Machine-learning estimates, not calculations

surrogate r2SCAN+rVV10 gives Ti4O5(101) (I4/m) with a TiO(201) (C2/m) overlayer an ideal work of separation (W_sep) of 2.5 J m⁻².

surrogate r2SCAN+rVV10 predicts that Zn2SnO4(100) (Imma) [spinel (110)] with a CrSi2(10-10) (P6222) overlayer has an ideal work of separation (W_sep) of 2.6 J m⁻².

surrogate r2SCAN+rVV10 predicts that TlCl(100) (Pm-3m) with an Ir3Si(110) (I4/mcm) overlayer (remark: this method failed a lab check: work of separation) has an ideal work of separation (W_sep) of 1.3 J m⁻².

surrogate r2SCAN+rVV10 predicts that YAlO3(001) (Pnma) with a Ti2AlN(0001) (P63/mmc) overlayer (remark: this method failed a lab check: work of separation) has an ideal work of separation (W_sep) of 2.3 J m⁻².